Neural-network predictions for real and hypothetical materials (not simulated directly)

ML-r2SCAN with HSE06's shift predicts that amorphous Zr54Mo20Hf16Si10 oxynitride with 50% N (remark: a learned potential made the glass; this method failed a lab check) has a real part of the refractive index at 633 nm of 2.517.
ML-r2SCAN with HSE06's shift gives amorphous Hf36P35N16Te13 oxide (remark: a learned potential made the glass; this method failed a lab check) a real part of the refractive index at 633 nm of 1.838.